Learned estimates of DFT results for real and hypothetical materials:

the Y4CTeSe2 (101) surface in P2/m was studied in ML-RPBE, where its DFT (RPBE) adsorption energy for C* equals 2.27 eV.

NaCl-type neodymium monosulfide (100) on top of hexagonal molybdenum diselenide (0001) was studied in ML-r²SCAN+rVV10 (remark: this method failed a lab check), where its work of interfacial separation equals 0.78 J/m2.

Within ML-r²SCAN, Cd3Ti9CN2 in Immm is found to have a bulk modulus of 145 GPa.

Within ML-HSE06 + SOC, the Hg0.125Cd0.875S0.5625Te0.4375/indium phosphide heterojunction grown on InP(001) (remark: this method failed a lab check) is found to have a conduction band offset ΔE_c (positive if lower in the first layer) of 0.20 eV.

the Ir5Cu2Pt (111) surface in P4/mmm was studied in ML-r²SCAN, where its WF equals 5.22 eV.

BaB4S7 in Pmn21 was studied in ML-r²SCAN (remark: without LO-TO splitting), where its highest Γ-point phonon frequency equals 771 cm⁻¹.

Within ML-r²SCAN+U and HSE06, RaLi4UVF12 in C2 is found to have an electronic part of the relative permittivity (ε_el) of 2.27.

a cubic strontium selenide (100)/hexagonal tungsten diselenide (0001) heterostructure was studied in ML-r²SCAN+rVV10 with HSE06 band edges, where its valence band offset ΔE_v (positive if lower in the substrate) equals 0.07 eV.

Within ML-r²SCAN+U, TiPt2MoO6 in R3 is found to have a bulk modulus of 201 GPa.

melt-quenched amorphous Ge-S-Se (35 at.% S and 25 at.% Se, balance Ge) was studied in ML-r²SCAN+rVV10 (remark: a learned potential made the glass), where its modulus of elasticity equals 23.4 GPa.

a palmierite-type Ba3P2O8(01-15)/tetragonal zinc diphosphide (001) heterostructure was studied in ML-r²SCAN+rVV10 with HSE06 band edges, where its valence band offset ΔE_v (positive if lower in the substrate) equals -3.02 eV.

the C16H12N2NiO5 (-113) surface in P-1 was studied in ML-r²SCAN, where its valence band maximum below the vacuum level equals 5.31 eV.

Within ML-r²SCAN with HSE06's shift, melt-quenched amorphous HfZrON (34.8 at.% Hf, 3.4 at.% Zr, 32.1 at.% O and 29.6 at.% N) (remark: a learned potential made the glass; this method failed a lab check) is found to have a predicted Tauc band gap of 3.20 eV.

Within ML-r²SCAN with HSE06 band edges, TaCr2 on a germanium(111) substrate (remark: this method failed a lab check) is found to have a Schottky barrier to the conduction band of 0.57 eV.

Within ML-r²SCAN+rVV10, ScY2TbLi4Se8 in P31m (remark: 4f levels left out) is found to have a predicted band gap of 1.92 eV.

Cs3Ga2SiAsTe5 in P-1 was studied in ML-r²SCAN+rVV10, where its average LTC at 300 K excluding isotope scattering, from r2SCAN Boltzmann transport calculations equals 0.300 W/(m·K).